1. P-3m1 Nd2O2S(0001) on P63/mmc BN(0001): ML-r²SCAN+rVV10 with HSE06 band edges (remark: 4f levels left out) valence offset (film less substrate) 0.82 eV
2. Cmcm BaCu4S3(011) on P3121 Se(10-10): ML-r²SCAN+rVV10 with HSE06 band edges valence offset (film less substrate) 0.58 eV
3. hexagonal Ba$_{4}$Ta$_{2}$O$_{9}$(10$\bar{1}$2) deposited on tetragonal BaTe$_{3}$(100): ML-r²SCAN+rVV10 with HSE06 band edges valence offset (film less substrate) -1.72 eV
4. Pm-3m CsAu(110) on P63/mmc MoTe2(0001): ML-r²SCAN+rVV10 with HSE06 band edges valence offset (film less substrate) 1.00 eV
5. Pnma SrCO3(001) on R-3m RbLuS2(10-14): ML-r²SCAN+rVV10 with HSE06 band edges valence offset (film less substrate) -2.15 eV
6. cubic ScN(100) deposited on cubic Rb$_{2}$Te(110): ML-r²SCAN+rVV10 with HSE06 band edges valence offset (film less substrate) 0.79 eV
7. Cmc21 Si2N2O(110) on I-42d AgInS2(110): ML-r²SCAN+rVV10 with HSE06 band edges valence offset (film less substrate) -1.30 eV
8. tetragonal BiOF(001) deposited on hexagonal BeO(10$\bar{1}$0): ML-r²SCAN+rVV10 with HSE06 band edges valence offset (film less substrate) -0.19 eV
9. orthorhombic Cs$_{2}$P$_{3}$(111) deposited on tetragonal SnO(001): ML-r²SCAN+rVV10 with HSE06 band edges valence offset (film less substrate) 0.29 eV
10. orthorhombic AlInN$_{2}$(110) [wurtzite (10-10)] deposited on orthorhombic Te$_{2}$SO$_{7}$(110): ML-r²SCAN+rVV10 with HSE06 band edges valence offset (film less substrate) 0.92 eV
11. cubic PbS(100) deposited on monoclinic BiScO$_{3}$(010): ML-r²SCAN+rVV10 with HSE06 band edges valence offset (film less substrate) 2.40 eV
12. rhombohedral RbDyS$_{2}$(10$\bar{1}$4) deposited on cubic SnTe(110): ML-r²SCAN+rVV10 with HSE06 band edges (remark: 4f levels left out) valence offset (film less substrate) -1.82 eV